These notes report only estimates from a machine-learned model of what the named methods would give, not calculations or measurements. Some random noise has been added.

For the interfacial work of separation (both surfaces relaxed, impurity retained by the one that binds it more strongly) for RuAl(110) on MoB(112) (α-MoB structure) with 2.6 atoms of Al per square nanometre trapped beneath the film (remark: this method has passed no lab check, and failed one on pairs that react), the ML-predicted r2SCAN+rVV10 value is about 3.6 J/m2.
The ML-predicted HSE06 result for the pair dissociation energy (energy needed to split the neutral pair into isolated neutral defects) of the 1NN complex of one Sr atom in place of a host Cu atom with substitutional Sb on the O site in Cu2O (Pn-3m) is 0.8 eV.
At the ML-predicted HSE06 level, the pairwise binding energy for the O-on-Si substitution and one Ag atom in place of a host Ge atom side by side in SiGe (remark: all defects neutral) is 1.7 eV.
Within ML-predicted HSE06, the pair dissociation energy (energy needed to split the neutral pair into isolated neutral defects) for substitutional Nb and the H_i defect in adjacent positions in the silicon lattice comes to 1.8 eV.
For the pairing energy (isolated neutral defects minus neutral pair, positive if bound) of the nearest-neighbour configuration of a single Cu interstitial and an interstitial S atom in zinc-blende InP, ML-predicted HSE06 yields about 1.2 eV.
At the ML-predicted r2SCAN level, the relaxed work of separation for a film of In(101) on rock salt-type LiF(001) with 1.33 ML of O at the interface (remark: not checked against measurements) is about 0.2 J/m2.
The work of separation (relaxed, with the impurity staying on whichever surface gives the lower energy) obtained with ML-predicted r2SCAN+rVV10 for the Au(001)/GeO2(100) (rutile structure) interface with S at a coverage of 2/3 ML (remark: this method failed a lab check: a work of adhesion's change between two substrates) is about 0.4 J/m².
The pairwise binding energy for a complex of one Zr atom in an interstitial position and Cr on the Hf sublattice at nearest-neighbour separation in HfO2 (P21/c) (remark: all defects neutral), according to ML-predicted HSE06, is 7.4 eV.
We consider the Zr2Si/Si(111) heterointerface hosting a single Co interstitial (remark: an idealized interface), for which the ML-predicted r2SCAN segregation energy is about -1.85 eV.
